Formula, Symmetry, System, Functional, Ionization energy [eV]
FeInO3(100), Pnma, from the bulk band edges, ML-DFT-r2SCAN, 6.5